compound  space group  system  functional  remark  ε(1-/0) − Ev [eV]
ordered W0.5Mo0.5S2  P-3m1  sulfur vacancy  ML-r2SCAN+rVV10 with HSE06 band edges  further charges may be stable  0.87
Bi4P6Se18  P-1  substitutional carbon on the selenium site  ML-r2SCAN+rVV10 with HSE06 band edges  further charges may be stable  0.84
SrTeO4  I41/a  Li on Sr's site  ML-r2SCAN with HSE06 band edges  further charges may be stable  1.52
MgSeO4  Cmcm  N on O's site  ML-r2SCAN with HSE06 band edges  further charges may be stable  2.93
Ba8Al10O41B12  P-1  substitutional potassium on the barium site  ML-DD-RSH-CAM  further charges may be stable  2.78
ordered Sr0.5Ca0.5CO3  Pmc21  substitutional nitrogen on the oxygen site  ML-r2SCAN with HSE06 band edges  further charges may be stable  2.88
Ir2Rb3H9  P63/mmc  iridium vacancy  ML-r2SCAN with HSE06 band edges  further charges may be stable  2.74
BeSiAs2  I-42d  substitutional lithium on the beryllium site  ML-r2SCAN with HSE06 band edges  further charges may be stable  0.05
InP  F-43m  substitutional gallium on the indium site  ML-HSE06  further charges may be stable  1.89
Bi2CaBa2  Cmc21  substitutional copper on the barium site  ML-r2SCAN+rVV10 with HSE06 band edges  further charges may be stable  0.22
Ag3NbS4  P-43m  interstitial H  ML-r2SCAN+rVV10 with HSE06 band edges  further charges may be stable  1.76
Te  P3121  bromine on a lattice site  ML-r2SCAN+rVV10 with HSE06 band edges  further charges may be stable  0.50